Read every value below as a machine-learned estimate of what the stated method would give, not as a calculation or measurement. Some random noise has been added.

The entry for the vanadium interstitial and a single Cl atom replacing Sb in adjacent positions in the GaSb lattice records the ML-predicted HSE06 binding energy (energy released when two neutral defects form a neutral pair) as 1.4 eV.
With ML-predicted HSE06, the pair binding energy for the nearest-neighbour pair of C at an interstitial site and the Ta interstitial in rutile TiO2 (remark: all defects neutral) is 0.7 eV.
Using ML-predicted HSE06, we find that the association energy (energy released on pairing, with all species neutral) for a single Hf interstitial with Bi occupying one Al site as its nearest neighbour in LaAlO3 is about 2.1 eV.
This section concerns O at a site normally held by S immediately neighbouring an adsorbed Cl atom in monolayer WS2 (remark: all defects neutral), whose defect-defect binding energy in ML-predicted HSE06 is 1.1 eV.
If you need the defect-pair binding energy (all species neutral, positive for attraction) for interstitial O with the Zr interstitial as its nearest neighbour in InP, ML-predicted HSE06 gives 2.0 eV.
The table lists the ML-predicted HSE06 pair stabilization energy (energy saved by combining two neutral defects into a neutral complex) for the Hf_i defect in the first coordination shell of the Mo vacancy in bulk 2H-MoS2 as 6.2 eV.
What does ML-predicted HSE06 give for the neutral-pair binding energy of the Br-on-Se substitution with the N_i defect as its nearest neighbour in zinc-blende ZnSe? about 1.99 eV.
The predicted neutral complex binding energy for the nearest-neighbour configuration of the Ca_Hf substitutional defect and H on the O sublattice in HfO2 (Pca21), using ML-predicted HSE06, is 2.0 eV.
Using ML-predicted HSE06, we find that the complex binding energy (sum of the two neutral formation energies minus that of the neutral pair) for Ru on the Ga sublattice directly beside an interstitial B atom in InGaAs2 (P-4m2) is 2.14 eV.
In ML-predicted HSE06, the binding energy associated with the nearest-neighbour configuration of S on the C sublattice and one Cl atom in an interstitial position in 3C-SiC (remark: all defects neutral) is 1.59 eV.
The value we adopt for the ML-predicted HSE06 complex binding energy (sum of the two neutral formation energies minus that of the neutral pair) of ZrSiO4 (I41/amd) containing one Li atom in an interstitial position and a single W interstitial as nearest neighbours is 0.05 eV.
[ML-predicted HSE06] The pair binding strength (energy by which the neutral pair lies below its separate neutral constituents) for monolayer MoTe2 containing the Sr_Te substitutional defect and the Au-on-Te substitution as nearest neighbours is 0.64 eV.
We consider the Ni_i defect in the first coordination shell of a single Bi atom replacing W in bulk 2H-WSe2, for which the ML-predicted HSE06 defect-pair binding energy (all species neutral, positive for attraction) is about 1.25 eV.
Result for the nearest-neighbour pair of one H atom in place of a host O atom and B on the Sr sublattice in tetragonal SrTiO3, ML-predicted HSE06 level, defect binding energy (pair and separate parts all uncharged, positive means bound): 0.7 eV.
For a complex of Te occupying one O site and Nb at an interstitial site at nearest-neighbour separation in Al2O3 (C2/m) (remark: all defects neutral), ML-predicted HSE06 gives the pair binding energy as 0.6 eV.
